A machine-learned model estimated all of the following values to approximate the stated functional; they are not calculations or measurements. Some random noise has been added.

Property: E_b for neutral pair from neutral constituents (positive = bound); system: S on As's site next to interstitial Na in CuAu-I ordered InGaAs2 (P-4m2, an ordered alloy); ML-HSE06 value: 0.3 eV.
Applied to Br at a site normally held by Se in the first coordination shell of a single Li adatom in single-layer molybdenum diselenide, ML-HSE06 gives the binding energy (separated minus paired, all defects neutral) as about 1.07 eV.
As for Al on Ge's site next to Sb on O's site in rutile GeO2 (P42/mnm), the binding energy (neutral defects, > 0 is attractive) with ML-HSE06 comes out at 1.8 eV.
The binding energy Eb for neutral pair from neutral constituents (positive means attraction) obtained with ML-HSE06 for the complex formed by nitrogen on the oxygen site and chlorine on the oxygen site in cubic Sc₂O₃ is about 3.7 eV.
